Estimates, from a fitted model

# ML-estimated band gap [eV]; ML-estimated bulk modulus [GPa]; ML-estimated total thermal conductivity [W m⁻¹ K⁻¹]; ML-estimated volume per atom [Å³]; ML-estimated formation energy [eV/at.]
MgZn2Sb2 = 0.30 48.4 2.04 24.0 -0.27
Zn0.93Hg0.07Te = 1.88 49.0 3.65 28.4 -0.56
Zn(SbSe2)2 = 1.13 28.0 0.85 26.4 -0.40
PZn2BiO6 = 3.31 87 1.67 12.43 -2.0
K3Al3Si7S20 = 3.96 24.9 1.35 23.4 -1.1
PrHoSe3 (Cmcm) = 1.59 68 1.20 26.0 -2.1
Ba2MgAs2 = 1.18 37.1 1.05 31.7 -1.2
CaNiGe0.3Si1.7O6 = 4.76 128 3.52 10.95 -2.8
CsLiAs2O6 = 5.02 32.9 1.75 15.98 -1.8
YVS2O8 = 2.78 51 2.49 12.51 -2.3
Ba2As0.41N0.59Br = 1.40 32.3 0.93 33.1 -1.6
In0.84Cu1.16Se2.1 = 1.00 55 3.12 23.8 -0.48
SrScTlS3 (Cmcm) = 2.07 49.8 1.11 24.0 -1.8
In0.53Ga0.37Al0.097B0.003As = 0.93 67 4.62 25.2 -0.35
SbTeCl = 1.37 26.3 1.17 30.3 -0.45
Ga0.65Y0.35As = 0.84 68 3.03 22.7 -0.76